Q: What does ML-r²SCAN give for CaCuP2 in #63?
A: The plasma frequency ω_p is 5.65 eV.

Task: estimate the ML-r²SCAN result for Y3Ni8Ag in R3m.
Answer: plasma frequency ω_p 2.58 eV

Q: What does ML-r²SCAN give for Zr6Rh7Al16 in #225?
A: The plasma frequency ω_p is 2.42 eV.

Task: estimate the ML-r²SCAN result for Ho5Pt2O12 in C2/m.
Answer: plasma frequency ω_p 0.84 eV

Q: What does ML-r²SCAN give for Mg3Ga2Sn3 in #63?
A: The plasma frequency ω_p is 5.07 eV.

Q: What does ML-r2SCAN+rVV10 give for TaAs3 in #11?
A: The plasma frequency ω_p is 1.95 eV.

Q: What does ML-r²SCAN give for Hf4Ge2CB in #164?
A: The plasma frequency ω_p is 4.40 eV.

Q: What does ML-r²SCAN give for Ca3Au2Zn in #123?
A: The plasma frequency ω_p is 5.97 eV.

Q: What does ML-r²SCAN give for HfTaAl6 in #123?
A: The plasma frequency ω_p is 3.14 eV.

Task: estimate the ML-r²SCAN result for Nb2Ru3In in #123.
Answer: plasma frequency ω_p 3.54 eV

Q: What does ML-r²SCAN give for Ni5AlO in #123?
A: The plasma frequency ω_p is 2.92 eV.

Task: estimate the ML-r²SCAN result for K2CaHf3Ti6Al4N8 in #139.
Answer: plasma frequency ω_p 2.97 eV

Q: What does ML-r²SCAN give for Ba2Sr6Ag in #139?
A: The plasma frequency ω_p is 1.91 eV.

Task: estimate the ML-r²SCAN result for LaSc6Si3Ge5O4 in #123.
Answer: plasma frequency ω_p 3.58 eV

Task: estimate the ML-r²SCAN result for GdAl2Ga7Fe11 in #111.
Answer: plasma frequency ω_p 2.96 eV

Q: What does ML-r²SCAN give for Zr2ZnAl in I4/mmm?
A: The plasma frequency ω_p is 4.19 eV.

Q: What does ML-r²SCAN give for Ta5InCo3Si3 in #10?
A: The plasma frequency ω_p is 1.84 eV.

Q: What does ML-r²SCAN give for Ca6YGa8Ni4 in #26?
A: The plasma frequency ω_p is 2.90 eV.

Q: What does ML-r2SCAN+rVV10 give for NbBi2Sb in Cm?
A: The plasma frequency ω_p is 1.83 eV.

Task: estimate the ML-r²SCAN result for Sc9Cu4Ni7Au29 in Fddd.
Answer: plasma frequency ω_p 3.21 eV

Q: What does ML-r²SCAN give for Al4VCrAu2 in #225?
A: The plasma frequency ω_p is 3.38 eV.

Task: estimate the ML-r²SCAN result for Pd5GaTe in #123.
Answer: plasma frequency ω_p 3.60 eV

Task: estimate the ML-r²SCAN result for SrPd2Al in #194.
Answer: plasma frequency ω_p 5.44 eV

Task: estimate the ML-r²SCAN result for MnCuGe in #62.
Answer: plasma frequency ω_p 3.43 eV

Q: What does ML-r²SCAN give for CaNiRhP2 in I4/mmm?
A: The plasma frequency ω_p is 3.71 eV.

Q: What does ML-r²SCAN give for Mg12Fe7Rh in #8?
A: The plasma frequency ω_p is 3.25 eV.

Q: What does ML-r²SCAN give for Hf2VZn9Ir5Ru in #166?
A: The plasma frequency ω_p is 2.97 eV.

Task: estimate the ML-r²SCAN result for Ti2InSi in P21/m.
Answer: plasma frequency ω_p 2.95 eV

Task: estimate the ML-r²SCAN result for La2Ni3Sb4 in #115.
Answer: plasma frequency ω_p 3.38 eV

Q: What does ML-r²SCAN give for Sc24Mn9Al3Au4 in #10?
A: The plasma frequency ω_p is 1.29 eV.

Q: What does ML-r2SCAN+rVV10 give for TaRu2As6 in C2/m?
A: The plasma frequency ω_p is 2.24 eV.

Task: estimate the ML-r²SCAN result for Sc2Ni3Be in #194.
Answer: plasma frequency ω_p 3.67 eV